## BeZnIn₂Ga₂O₈ (#166)
ML-r2SCANh, of the electrons alone, at long wavelengths results
birefringence Δn: 0.027

## Cs₃Ca₃GaP₄ (#186)
ML-DFT-HSE06 results
birefringence Δn: 0.058

## Ag₂BaGeS₄ (#121)
ML-HSE06, of the electrons alone, at long wavelengths results
birefringence Δn: 0.169

## CaTm2ZnO5 (Cmc21)
ML-DFT-HSE06 results
birefringence Δn: 0.046

## K8MgSn2Se9 (I-42m)
ML-r2SCAN, of the electrons alone, at long wavelengths results
birefringence Δn: 0.046

## AsZnO₃ (#146)
ML-DFT-HSE06 results
birefringence Δn: 0.053

## Rb2Ba2UO6 (C2/m)
ML-DFT-r2SCAN results
birefringence Δn: 0.170

## Ge₂Si₅N₈ (#9)
ML-DFT-r2SCAN results
birefringence Δn: 0.080

## Si₂H₂Se₃ (#169)
ML-DFT-HSE06 results
birefringence Δn: 0.164

## Bi2ZrTiO7 (R3m)
ML-DFT-r2SCAN results
birefringence Δn: 0.106

## GeTc2O6 (P-1)
ML-DFT-HSE06 results
birefringence Δn: 0.328

## GeB2S4 (Cccm)
ML-DFT-HSE06 results
birefringence Δn: 0.258

## Ca₃PbBr₁₂ (#2)
ML-DFT-HSE06 results
birefringence Δn: 0.369

## YGa₃Ag₉P₃O₁₈ (#4)
ML-DFT-HSE06 results
birefringence Δn: 0.026

## TlNWO₃F₄ (#2)
ML-HSE06, of the electrons alone, at long wavelengths results
birefringence Δn: 0.098

## mercury ferrite (HgFe₂O₄) (#227)
ML-r2SCAN+U and HSE06 results
birefringence Δn: 0.001

## C₈H₁₃N₃O₅ (#4)
ML-DFT-HSE06 results
birefringence Δn: 0.132

## Cr₂Se₂S (#166)
ML-r2SCAN and r2SCAN+rVV10 results
birefringence Δn: 0.544

## Sr₄HfN₄ (#2)
ML-DFT-HSE06 results
birefringence Δn: 0.056

## CaRh₂GeO₆ (#146)
ML-DFT-r2SCAN results
birefringence Δn: 0.117

## NaCaAg₂Bi₃S₇ (#57)
ML-DFT-HSE06 results
birefringence Δn: 0.235

## YGa₄Bi₃Te₉ (#4)
ML-r2SCAN, of the electrons alone, at long wavelengths results
birefringence Δn: 0.279

## Ti₃Be₂TcAsP₃O₁₆ (#2)
ML-DFT-HSE06 results
birefringence Δn: 0.143

## SrMn₂V₂O₈ (#142)
ML-r2SCAN+U and HSE06 results
birefringence Δn: 0.014

## Ba3Sm2O6 (C2/m)
ML-DFT-HSE06 results
birefringence Δn: 0.032

## Na₅Re₆H₁₅C₉O₁₅ (#2)
ML-DFT-HSE06 results
birefringence Δn: 0.102

## SrZnAlF₇ (#62)
ML-r2SCAN+U and HSE06 results
birefringence Δn: 0.011

## åkermanite (dicalcium magnesium disilicate)
ML-DFT-HSE06 results
birefringence Δn: 0.015

## Li₂MgGe₂Te₄ (#31)
ML-r2SCAN, of the electrons alone, at long wavelengths results
birefringence Δn: 0.686

## MgCdSe₂ (#115)
ML-HSEsol, of the electrons alone, at long wavelengths results
birefringence Δn: 0.011

## Cu₆VNbSe₈ (#216)
ML-DFT-HSE06 results
birefringence Δn: 0.000

## CaB4O7 (Pmn21)
ML-DFT-HSE06 results
birefringence Δn: 0.008